CsK14UW7Se24 (I-4m2) by ML-r2SCAN + SOC → conduction spin splitting 0.7 meV
Rb4Mg4NiH14 (P-4m2) by ML-r²SCAN → gap slope with pressure 6 meV/GPa